We used a machine-learned model to estimate what the named method would give for every value below; these are not calculations or measurements. Some random noise has been added.

Modelling AlF3(10-10) (rhombohedral trifluoride structure) coated with Ga(010), with 8.3e14 Mg atoms per square centimetre at the boundary (remark: this method failed a lab check: a work of adhesion's change between two substrates) with ML-r2SCAN+rVV10, one finds that the work of separation (relaxed separated slabs minus the joined interface, per unit area, with the impurity on its preferred side) is 0.9 J m-2.
With exchange and correlation described by ML-r2SCAN+rVV10, the separation energy per unit area (after relaxation, impurity kept on the side that minimizes the energy) for the NiAl(110)/N-terminated TaN(11-21) (ε-TaN structure) boundary decorated with 8.6 atoms/nm² of Al (remark: this method has passed no lab check, and failed one on pairs that react) is 2.9 J m-2.
ML-r2SCAN relaxed work of separation (impurity left on the energetically preferred surface) for a film of In(101) on RuO2(110) (rutile structure) with O impurities at 4.1e14 cm⁻² at the interface (remark: not checked against measurements): about 1.7 J m-2.
At the ML-r2SCAN+rVV10 level, the interfacial work of separation (both surfaces relaxed, impurity retained by the one that binds it more strongly) for YOF(0001) (rhombohedral oxyfluoride structure) coated with Au(111), with a sheet density of 6.0e14 Zr atoms per cm² at the boundary (remark: this method failed a lab check: a work of adhesion's change between two substrates) is about 0.6 J m-2.
Question: For the K(110)/TaN(110) (rock salt structure) interface after the addition of an amount of S equivalent to 1.17 ML (remark: this method has passed no lab check, and failed one on pairs that react), what is the relaxed work of adhesion in ML-r2SCAN+rVV10? Answer: 2.06 J m-2.
ML-r2SCAN interfacial work of separation (both surfaces relaxed, impurity retained by the one that binds it more strongly) for K(110) on Hf-terminated HfB2(0001) (aluminium diboride structure) with 10.9 atoms of F per square nanometre trapped beneath the film (remark: not checked against measurements): 0.56 J m-2.
In the ML-r2SCAN+rVV10 description of CuZn(110) deposited over Cr at an areal density of 4.9 nm^-2 on WSi2(001) (molybdenum disilicide structure) (remark: this method has passed no lab check, and failed one on pairs that react), the relaxed work of adhesion is 3.2 J m-2.
The predicted relaxed work of adhesion for the interface between Nb(110) and MgO(001) (rock salt structure) containing 11.4 atoms/nm² of B (remark: not checked against measurements), using ML-r2SCAN, is about 0.8 J m-2.
Q: What is the ML-r2SCAN relaxed separation work (lower of the values for leaving the impurity on the film or on the substrate) for an interface holding C at an areal density of 7.8 nm^-2 between TiN(001) and N-terminated Ta2N(-12-11) (ε-Fe2N structure) (remark: not checked against measurements)? A: about 1.1 J m-2.
Applied to an overlayer of Ta(110) on Al-terminated Ti2AlN(0001) (211 MAX structure) with 2.6 O atoms per square nanometre at the buried interface (remark: not checked against measurements), ML-r2SCAN gives the relaxed work of separation (cost per unit area of detaching the film, with the impurity on the more favourable face) as 2.94 J m-2.
Using ML-r2SCAN+rVV10, we find that the impurity-modified work of separation for TaN(11-20) (ε-TaN structure) covered first with C at 8.6 atoms per nm² and then with NiAl(110) (remark: this method has passed no lab check, and failed one on pairs that react) is 1.5 J m-2.
The ML-r2SCAN+rVV10 data give the relaxed separation energy per unit area for the Cd(0001)/CoSi(110) (FeSi structure) junction incorporating 3.7 atoms of O per square nanometre (remark: this method has passed no lab check, and failed one on pairs that react) as 1.1 J m-2.
